Values estimated by a neural network for materials that may not exist

Calculations on the La(111)–V-ended VB$_2$(0001) interface with ML-r2SCAN+rVV10 (remark: this method failed a lab check) yield a reversible work per unit area to separate the interface into two free surfaces of 3.13 J/m2.